Task: estimate the ML-r2SCAN+rVV10 result for a CaTi2O4(001)/RbErO2(0001) junction (remark: this method failed a lab check).
Answer: work per unit area to separate the interface into two free surfaces 0.31 J/m^2

Task: estimate the ML-DFT (r2SCAN) result for amorphous SiO2/HfO2 with an oxide layer of 50% Al and 50% La (remark: a learned potential made the glass; this method failed a lab check; the HfO2 is largely crystalline).
Answer: threshold voltage shift -0.351 V

Q: What does ML-r2SCAN+rVV10 with HSE06 band edges give for monolayer BiOCl on ZrTe2 (remark: this method failed a lab check)?
A: The electron Schottky barrier is 0.32 eV.

Q: What does ML-DFT (r2SCAN) give for the (211) face of AuCu3-type YbSn3?
A: The ΔE_O* (r2SCAN) is -0.64 eV.